Estimates for ideal, clean interfaces

* P63/mmc Zr(0001) on P63/mmc Hf2S(10-10): ML-predicted r²SCAN+rVV10 W_sep 3.16 J/m2
* LaOF(001) covered by MgF2(100): ML-predicted r²SCAN+rVV10 W_sep 1.34 J/m2
* BiCuS2(001) covered by MgAg(110): ML-predicted r²SCAN+rVV10 (remark: this method failed a lab check: work of separation) W_sep 1.17 J/m2
* ZrIr3(111) covered by FeCo(110): ML-predicted r²SCAN+rVV10 W_sep 4.52 J/m2
* K2UO4(001) covered by ZnIn2Te4(100): ML-predicted r²SCAN+rVV10 W_sep 0.24 J/m2
* Pca21 HfO2(100) on P63mc MgTe(10-10): ML-predicted r²SCAN+rVV10 W_sep 0.46 J/m2
* CuAu(101) on MoC(10−11) (tungsten carbide type): ML-predicted r²SCAN+rVV10 (remark: this method has passed no lab check, and failed one on pairs that react) W_sep 2.84 J/m2
* Im-3m K(111) on Fd-3m TiW(111) [bcc (111)]: ML-predicted r²SCAN+rVV10 W_sep 1.17 J/m2